Read every value below as a machine-learned estimate of what the stated method would give, not as a calculation or measurement. Some random noise has been added.

The value we adopt for the ML-estimated HSE06 hybrid DFT pairing energy (neutral defects, positive = bound) of the H_i–Hf_Be pair in wurtzite BeO is about -0.23 eV.
ML-estimated HSE06 hybrid DFT | a single La atom replacing Te in the first coordination shell of P at a site normally held by Mo in 1L-MoTe2 (remark: all defects neutral) | defect-defect binding energy | 2.18 eV
Note on interstitial Na next to interstitial Ti in rutile SnO2 (P42/mnm): binding energy (neutral pair from neutral constituents, isolated defects minus complex) with ML-estimated HSE06 hybrid DFT is about 0.8 eV.
In the ML-estimated HSE06 hybrid DFT description of Be on Ti's site next to Bi on Ti's site in tetragonal SrTiO3 (I4/mcm), the pair binding energy (> 0 is attractive) for neutral defects is 3.28 eV.
The ML-estimated HSE06 hybrid DFT value of the pair binding energy (energy released on pairing) for neutral defects for a pair made of a C-for-O substitution and a F interstitial defect in α-quartz GeO₂ (No. 152) is about 4.0 eV.
